Surrogate-model predictions

orthorhombic Gd3NbO7 (010)/trigonal Rb2PtC2 (10-10) interface | ML-estimated r²SCAN+rVV10 | work per unit area to separate the interface into two free surfaces 0.7 J/m2